Surrogate-model predictions

the rhombohedral UO2F2(0001)/rhombohedral TlBiS2(0001) interface was studied in ML-estimated r2SCAN+rVV10, where its work of interfacial separation equals 0.26 J/m².
Pnma PtSi(101) on I4122 CdAs2(100) was studied in ML-estimated r2SCAN+rVV10 (remark: this method failed a lab check: work of separation), where its work of interfacial separation equals 1.52 J/m².